These calculated values have been blurred a little, so none is exact.

With exchange and correlation described by approximate r²SCAN, the upper limit of the migration energy for three-dimensional diffusion for migration of the In interstitial in hexagonal La2O3 (charge state +3) (remark: The lowest form's or the saddle's largest moves, in the smaller cell and then in HSE06, add up to over 0.8 Å, so HSE06's value is less sure) is 3.20 eV.
For S migration by the interstitial mechanism in InGaZnO4 (P2/m, ordered crystalline, charge 0), approximate r²SCAN gives the upper bound to the energy barrier for 2D migration in the (0 0 1) plane as about 1.29 eV.
Using approximate r²SCAN, we find that the upper limit of the migration energy for three-dimensional diffusion for migration of the C interstitial in ordered ferroelectric Hf0.5Zr0.5O2 (charge state -2) is about 2.8 eV.
Density functional theory with approximate r²SCAN puts the upper limit of the migration energy for three-dimensional diffusion for migration of the Sb interstitial in wurtzite GaN (charge state +3) (remark: In r2SCAN another form that isn't compact lies up to 0.1 eV below the one that the barrier counts from) at about 2.56 eV.
For migration of the Ni interstitial in monoclinic ZrO2 (charge state 0), the upper limit of the migration energy for three-dimensional diffusion at the approximate r²SCAN level of theory is 3.3 eV.
At the approximate r²SCAN level, the upper limit of the migration energy for three-dimensional diffusion for Be migration by the interstitial mechanism in LiTaO3 (R3c, rhombohedral, charge +2) is about 0.77 eV.
